Estimated by a model fitted to DFT

formula & method & remark & result \\
\hline
Fm-3m dirhodium phosphide (100)/R-3m Bi3Se4(0001) & surrogate r2SCAN+rVV10 & - & separation work 2.45 J/m^2 \\
I4/mmm Hf3Te2(001)/Cmcm titanium disilicide (010) & surrogate r2SCAN+rVV10 & - & separation work 1.53 J/m^2 \\
La(001) on ZrC(110) (rock salt structure) & surrogate r2SCAN+rVV10 & this method has passed no lab check, and failed one on pairs that react & ideal work of separation (W_sep) 3.38 J/m^2 \\
F-43m NiMnSb(110)/I4/m Ti5Se4(100) & surrogate r2SCAN+rVV10 & - & separation work 1.01 J/m^2 \\
F-43m ScNiBi(110)/Pnma gadolinium scandate (100) & surrogate r2SCAN+rVV10 & - & separation work 1.35 J/m^2 \\
R-3m Ti5Al2C3(0001)/F-43m gallium arsenide (111)A & surrogate r2SCAN+rVV10 & this method failed a lab check: work of separation & separation work 2.98 J/m^2 \\
Fm-3m tantalum nitride (100)/P6_3/mmc SrCuAs(10-10) & surrogate r2SCAN+rVV10 & this method failed a lab check: work of separation & separation work 1.25 J/m^2 \\
I41md TaP(103) on Pbam Ca2SnO4(010) & surrogate r2SCAN+rVV10 & this method failed a lab check: work of separation & separation work 1.52 J/m^2 \\
P6_3/mmc magnesium(0001)/P6_3/mcm Hf5Ge3(0001) & surrogate r2SCAN+rVV10 & - & separation work 2.2 J/m^2 \\
Fd-3m C(110) on I4/mmm Sr4As2O(001) & surrogate r2SCAN+rVV10 & - & separation work 1.21 J/m^2 \\
P6_3/mmc thallium(10-10)/R-3c zinc carbonate (10-14) & surrogate r2SCAN+rVV10 & this method failed a lab check: work of separation & separation work 0.48 J/m^2 \\
I4/mcm pentamolybdenum trisilicide (110)/P6_422 tantalum disilicide (10-10) & surrogate r2SCAN+rVV10 & - & separation work 3.9 J/m^2 \\
I4/mmm Pt2Si(112) on Pm-3n Nb3Sn(100) & surrogate r2SCAN+rVV10 & - & separation work 3.68 J/m^2 \\
I41/amd Sn(100) on P-3m1 NiTe2(0001) & surrogate r2SCAN+rVV10 & - & separation work 0.66 J/m^2 \\
Fd-3m MgCu2(111)/P4_2/mnm CoGa3(111) & surrogate r2SCAN+rVV10 & - & separation work 2.54 J/m^2 \\
Fm-3m LaMg3(110) on C2/m Hf2Te(001) & surrogate r2SCAN+rVV10 & - & separation work 1.41 J/m^2 \\
P6_3/mmc lutetium(0001)/F-43m gallium nitride (111)A & surrogate r2SCAN+rVV10 & this method failed a lab check: work of separation & separation work 4.46 J/m^2 \\
Fm-3m PbF2(111) on R-3m RbLaSe2(11-20) & surrogate r2SCAN+rVV10 & - & separation work 0.83 J/m^2 \\
iridium(111) on Ta-ended ditantalum boride (001) & surrogate r2SCAN+rVV10 & this method has passed no lab check, and failed one on pairs that react & ideal work of separation (W_sep) 6.14 J/m^2 \\
Im-3m cesium(110)/P6/mmm LaCu2(0001) & surrogate r2SCAN+rVV10 & - & separation work 0.9 J/m^2 \\
Fdd2 Y3Ge5(001)/I4_1/amd tin(100) & surrogate r2SCAN+rVV10 & - & separation work 1.08 J/m^2 \\
Pnma iridium monosilicide (101)/F-43m gallium arsenide (110) & surrogate r2SCAN+rVV10 & this method failed a lab check: work of separation & separation work 1.72 J/m^2 \\
Fm-3m scandium dodecaboride (110)/Im-3 cobalt triantimonide (110) & surrogate r2SCAN+rVV10 & this method failed a lab check: work of separation & separation work 2.49 J/m^2 \\
Fdd2 palladium tetrafluoride (100)/R-3m AgScO2(0001) & surrogate r2SCAN+rVV10 & - & separation work 1.91 J/m^2 \\
titanium aluminide (101) on sodium chloride (110) & surrogate r2SCAN+rVV10 & this method failed a lab check: a work of adhesion's change between two substrates & ideal work of separation (W_sep) 0.58 J/m^2 \\
Fm-3m calcium(100)/P4_2/mnm iridium oxide (101) & surrogate r2SCAN+rVV10 & - & separation work 3.75 J/m^2 \\
Pm-3m TiTc(110)/I-42m silver zinc tin sulfide (001) & surrogate r2SCAN+rVV10 & this method failed a lab check: work of separation & separation work 2.88 J/m^2 \\
P-4m2 InGaP2(001) [zincblende (100)] on Fm-3m Li2Te(111) & surrogate r2SCAN+rVV10 & - & separation work 0.7 J/m^2 \\
Fd-3m YNi2(110) on Pbam Ti9Se2(100) & surrogate r2SCAN+rVV10 & - & separation work 3.87 J/m^2 \\
P-3m1 AgScSe2(10-10) on P4/nmm SrTiN2(001) & surrogate r2SCAN+rVV10 & - & separation work 0.63 J/m^2 \\
Pm-3m PrCd(111)/Fm-3m thorium mononitride (111) & surrogate r2SCAN+rVV10 & - & separation work 2 J/m^2 \\
P2_1/m Ta2Se3(10-1)/Fm-3m zirconium carbide (100) & surrogate r2SCAN+rVV10 & - & separation work 0.96 J/m^2 \\